Neural-network predictions (not first-principles results).

At the ML-r2SCAN+U shifted to the HSE06 gap level, CaF6Mo (R-3) shows a n (E ∥ c, λ = 589 nm) of 1.5.
At the ML-r2SCAN shifted to the HSE06 gap level, LiGe2O3N (P6322) shows a n (E ∥ c, λ = 589 nm) of 1.8.
At the ML-r2SCAN shifted to the HSE06 gap level, BiHf2InPt2 (I-42d) shows a n (E ∥ c, λ = 589 nm) of 5.6.
According to ML-r2SCAN shifted to the HSE06 gap, F24K4Li3NaPd4 (P42nm) has a n (E ∥ c, λ = 589 nm) of 1.7.
According to ML-r2SCAN+rVV10 shifted to the HSE06 gap, Cl5P4S5Ta (I-4) has a n (E ∥ c, λ = 589 nm) of 2.3.
According to ML-r2SCAN+U shifted to the HSE06 gap, LaWO4 (P4/mmm) has a n (E ∥ c, λ = 589 nm) of 2.3.
According to ML-r2SCAN shifted to the HSE06 gap, MnOS6Y4 (P63mc) has a n (E ∥ c, λ = 589 nm) of 2.6.
According to ML-r2SCAN+U shifted to the HSE06 gap, Co2FO3 (Cmce) has a n (E ∥ c, λ = 589 nm) of 4.0.
According to ML-r2SCAN shifted to the HSE06 gap, AsO4TlZn2 (P3m1) has a n (E ∥ c, λ = 589 nm) of 2.1.
According to ML-r2SCAN shifted to the HSE06 gap + spin-orbit coupling, calcium pyrophosphate (C2/m) has a n (E ∥ c, λ = 589 nm) of 1.6.
According to ML-r2SCAN+rVV10 shifted to the HSE06 gap, BaGe2Li2S8SiTe3 (C2) has a n (E ∥ c, λ = 589 nm) of 2.7.
According to ML-r2SCAN+rVV10 shifted to the HSE06 gap, MgS4Tb2 (Cmc21) has a n (E ∥ c, λ = 589 nm) of 2.6.